A fitted model's guesses for known or invented materials.

tetragonal SrZrNSF [P4/nmm] by ML-DFT (r2SCAN) => hole DOS mass m_dh 2.35 m_e
NaPa2AuO8 [P21] by ML-DFT (r2SCAN) => hole DOS mass m_dh 4.4 m_e
triclinic C8H7NO4V [P-1] by ML-r2SCAN+rVV10 => hole DOS mass m_dh 12.8 m_e
monoclinic TmIrO3 [P21/c] by ML-r2SCAN+U => hole DOS mass m_dh 3.60 m_e
tetragonal SrZnPF [P4/nmm] by ML-DFT (r2SCAN) => hole DOS mass m_dh 3.09 m_e
trigonal BiRuIO6 [P-31c] by ML-DFT (r2SCAN) => hole DOS mass m_dh 4.6 m_e
triclinic ZnGaInTeSe3 [P1] by ML-r2SCAN+rVV10 => hole DOS mass m_dh 1.07 m_e
rhombohedral Eu7PtI12 [R-3] by ML-r2SCAN+rVV10 => hole DOS mass m_dh 19.0 m_e
rhombohedral Pt2V(PO4)3 [R-3c] by ML-r2SCAN+U => hole DOS mass m_dh 7.9 m_e
orthorhombic Na5FrO4Cl2 [Amm2] by ML-DFT (r2SCAN) => hole DOS mass m_dh 7.5 m_e
monoclinic Sr2YAgS4 [P2/m] by ML-DFT (r2SCAN) => hole DOS mass m_dh 1.18 m_e
C28H22Cl2TiN6O2S2 [P-1] by ML-r2SCAN+rVV10 => hole DOS mass m_dh 7.8 m_e
orthorhombic SnLuAgS3 [Cmcm] by ML-DFT (r2SCAN) => hole DOS mass m_dh 1.18 m_e
monoclinic K4RbCdAuS2O2 [P21/c] by ML-DFT (r2SCAN) => hole DOS mass m_dh 7.6 m_e
YAM (yttrium aluminium monoclinic) by ML-DFT (r2SCAN) => hole DOS mass m_dh 11.7 m_e
C14H14CuN8O12 [P-1] by ML-r2SCAN+rVV10 => hole DOS mass m_dh 11.1 m_e
trigonal TlNb(PO4)2 [P-3] by ML-DFT (r2SCAN) => hole DOS mass m_dh 8.3 m_e
NH4H2PS4 [P212121] by ML-r2SCAN+rVV10 => hole DOS mass m_dh 6.7 m_e
BaGeF6 [R-3m] by ML-DFT (r2SCAN) => hole DOS mass m_dh 4.9 m_e
BaSe2 [C2/c] by ML-r2SCAN+rVV10 => hole DOS mass m_dh 3.87 m_e
NiSb2Se4 [R-3m] by ML-r2SCAN+rVV10 => hole DOS mass m_dh 0.83 m_e
monoclinic SrZnTeO5 [C2/c] by ML-DFT (r2SCAN) => hole DOS mass m_dh 5.3 m_e
Ni2Ga2O5 [C2/m] by ML-r2SCAN+U => hole DOS mass m_dh 5.6 m_e
cubic Be15CoS16 [I-43m] by ML-r2SCAN+rVV10 => hole DOS mass m_dh 3.57 m_e